Task: estimate the ML-r2SCAN result for a neutral vacancy on the Pd sublattice (VPd) in rhombohedral K2PdTe3O12 [R-3m, no. 166] (Pd-rich).
Answer: defect formation energy 7.38 eV

Task: estimate the ML-r2SCAN result for a neutral vacancy on the Ru sublattice (VRu) in rhombohedral Mg2RuRh3Si4 [R3m, no. 160] (Ru-rich).
Answer: defect formation energy 2.06 eV